Machine-learning estimates, not calculations

## zinc-blende ZnSe, interstitial N directly beside Ti occupying one Zn site
ML-estimated HSE06 results
binding energy of the +1 complex: 1.36 eV

## rock-salt MgO, interstitial C next to interstitial N
ML-predicted HSE06 results
fixed-charge binding energy (q = +1): 2.66 eV

## cubic Y2O3 (Ia-3), substitutional Ga on the Y sublattice paired with a Cl interstitial
ML-estimated HSE06 results
remark: shallow levels aren't counted
ε(+1/0) referenced to the valence band edge: 2.11 eV

## β-Si3N4, complex of In in place of one Si atom and a H_i interstitial
ML-estimated HSE06 results
binding energy of the -2 complex: -0.35 eV